Machine-learning estimates, not calculations

[ML-predicted r2SCAN] Ag, niobium–vacancy pair moving on the silver sublattice: migration barrier = 0.64 eV
[surrogate r2SCAN] BeO [P6_3mc], diffusion of interstitial ruthenium, wurtzite, charge state +2: migration barrier = 2.2 eV
[ML-estimated r2SCAN] SnO2 [P4_2/mnm], diffusion of interstitial cobalt, rutile, charge state +1: migration barrier = 0.43 eV
[ML-estimated r2SCAN] CaF2 [Fm-3m], diffusion of interstitial tantalum, fluorite-type, charge state +1: migration barrier = 1.57 eV
[surrogate r2SCAN] ZnS [F-43m], diffusion of interstitial bromine, zinc-blende, charge state +1: migration barrier = 0.65 eV
[ML-predicted r2SCAN] TiSi2 [Fddd], Re migration by the vacancy mechanism, C54, on Si's site, paired with a vacancy of Si: migration barrier = 1.93 eV
[surrogate HSE06] Sc2O3 [Ia-3], diffusion of interstitial tungsten, bixbyite, charge state +6: migration barrier = 2.8 eV
[ML-predicted HSE06] HfO2 [Pca21], Fe migration by the vacancy mechanism, polar orthorhombic, on Hf's site, paired with a vacancy of Hf, charge -4: migration barrier = 2.53 eV
[ML-predicted r2SCAN] SnO [P4/nmm], diffusion of interstitial manganese, tetragonal, charge state +2: migration barrier = 0.62 eV
[ML-r2SCAN] TiN, boron–vacancy pair moving on the nitrogen sublattice: migration barrier = 4.11 eV
[ML-predicted r2SCAN] Pt, germanium–vacancy pair moving on the platinum sublattice: migration barrier = 0.95 eV
[ML-predicted HSE06] SiC [P6_3mc], sulfur–vacancy pair moving on the silicon sublattice, 4H, charge state +2: migration barrier = 6.31 eV
[ML-predicted r2SCAN] Al2O3 [C2/m], lutetium–vacancy pair moving on the aluminum sublattice, θ-phase, charge state -3: migration barrier = 2.77 eV
[ML-r2SCAN] CdTe, diffusion of interstitial cobalt, charge state +1: migration barrier = 0.54 eV
[ML-estimated r2SCAN] Al, fluorine–vacancy pair moving on the aluminum sublattice: migration barrier = 0.89 eV
[estimated r2SCAN] AlN, diffusion of interstitial hafnium, charge state +4: migration barrier = 2 eV
[ML-r2SCAN] HfSiO4 [I41/amd], N migration by the interstitial mechanism, zircon-type, charge -1: migration barrier = 1.32 eV
[ML-estimated r2SCAN] ZrSiO4 [I4_1/amd], diffusion of interstitial carbon, zircon-type, charge state +4: migration barrier = 1.96 eV
[ML-estimated r2SCAN] TiC [Fm-3m], F migration by the interstitial mechanism, rock-salt: migration barrier = 2.74 eV
[estimated HSE06] GaN [P63mc], Cl migration by the vacancy mechanism, wurtzite, on N's site, paired with a vacancy of N, charge +3: migration barrier = 4 eV
[ML-estimated r2SCAN] Ga2O3 [C2/m], Se migration by the interstitial mechanism, β-phase, charge -2: migration barrier = 0.99 eV
[ML-predicted r2SCAN] LiTaO3 [R3c], diffusion of interstitial palladium, rhombohedral, charge state 0: migration barrier = 0.8 eV
[ML-predicted r2SCAN] GaAs, diffusion of interstitial carbon, charge state -2: migration barrier = 1.03 eV
[surrogate r2SCAN] BAs [F-43m], tantalum–vacancy pair moving on the boron sublattice, zinc-blende, charge state 0: migration barrier = 3.87 eV
[ML-predicted r2SCAN] Ta [Im-3m], beryllium–vacancy pair moving on the tantalum sublattice, bcc: migration barrier = 0.93 eV
[estimated r2SCAN] GaP, nitrogen–vacancy pair moving on the phosphorus sublattice, charge state -1: migration barrier = 2.57 eV
[estimated r2SCAN] ZrO2 [P2_1/c], diffusion of interstitial antimony, monoclinic, charge state +1: migration barrier = 2.36 eV
[ML-predicted HSE06] Si [Fd-3m], Ni migration by the interstitial mechanism, diamond-cubic, charge +1: migration barrier = 0.23 eV
[ML-estimated HSE06] GeO2 [P42/mnm], vanadium migration by the interstitial mechanism, rutile, charge +2: migration barrier = 1.17 eV
[estimated r2SCAN] InP [F-43m], H migration by the interstitial mechanism, zinc-blende, charge -1: migration barrier = 1.09 eV
[surrogate r2SCAN] ZnO, diffusion of interstitial arsenic, charge state +5: migration barrier = 1.96 eV
[estimated r2SCAN] In2O3 [Ia-3], diffusion of interstitial silver, bixbyite, charge state +2: migration barrier = 1.23 eV